Calculated results with some random noise added

| crystal | symmetry | system | theory | pair binding energy (C_O^{2-} + Lu_Hf^{-} → (C_O-Lu_Hf)^{3-}, > 0 is attractive) [eV] |
|---|---|---|---|---|
| monoclinic HfO2 | P21/c | C on O's site next to Lu on Hf's site | approximate HSE | -0.66 |